Estimated by a model fitted to DFT

We ran ML-estimated HSE06 on an Al_Zr-Fe_Hf pair in HZO (HfZrO4) (space group Pc, No. 7) (ordered alloy) (remark: shallow levels aren't counted) and found that its (-/2-) level relative to the valence band maximum is 1.4 eV.
When a Sc_Ca-Ti_Ca pair in calcium fluoride (CaF2) (space group Fm-3m, No. 225) is calculated with ML-estimated HSE06 (remark: shallow levels aren't counted), the (3+/2+) level relative to the valence band maximum is 3.93 eV.
When a Ba_Ti-Zr_Sr pair in tetragonal strontium titanate is calculated with ML-estimated HSE06 (remark: shallow levels aren't counted), the (0/-) level relative to the valence band maximum is 3.36 eV.
When an In_Zr-H_i pair in monoclinic zirconia (space group P2_1/c, No. 14) is calculated with ML-estimated HSE06 (remark: shallow levels aren't counted), the (0/2-) level relative to the valence band maximum is 4.27 eV.
We ran estimated HSE06 on Fe on Hf's site next to S on O's site in monoclinic HfO2 (space group P21/c) (remark: shallow levels aren't counted) and found that its (7+/5+) level relative to the valence band maximum is 0.31 eV.
When a S_P-V_P pair in gallium phosphide (GaP) is calculated with surrogate HSE06 (remark: shallow levels aren't counted), the (0/-) level relative to the valence band maximum is 1.73 eV.
We ran estimated HSE06 on Si on O's site next to interstitial Cr in bixbyite In2O3 (space group Ia-3) (remark: shallow levels aren't counted) and found that its (8+/6+) level relative to the valence band maximum is 0.83 eV.
When an As_Si-H_C pair in 4H-silicon carbide is calculated with estimated HSE06 (remark: shallow levels aren't counted), the (2+/+) level relative to the valence band maximum is 0.09 eV.